Formula  Symmetry  Functional  Energy of the lowest non-ferromagnetic order relative to the ferromagnetic state [meV per magnetic atom]
orthorhombic CdCo₃O₄  Pmn2₁  ML-r2SCAN+U  -56
hexagonal Pt₆Mn₃Zr₆Hf₂Sr₃  P6mm  ML-r2SCAN  -15
Y-124 (Cu₄YBa₂O₈)  -  ML-r2SCAN  -41
trigonal IrSnO₄  P-3m1  ML-r2SCAN  1
Pd7RuO16  C2  ML-r2SCANh  -8
cubic MnSr₃O₄  P-43m  ML-r2SCAN+U  -6
orthorhombic TaCrF₈  Pmmm  ML-r2SCAN+rVV10  -11
orthorhombic Pd₃Mn₂  Pbca  ML-r2SCAN+U  -106
tetragonal V₂K₃Se₆  I4/mmm  ML-r2SCAN+U  -1
rhombohedral TiMnBi₂S₆  R3  ML-r2SCAN  -7
monoclinic Ru₂RbKCl₂O₁₂  P2₁  ML-r2SCAN  -37
LaCo6P4  P-6m2  ML-r2SCAN  2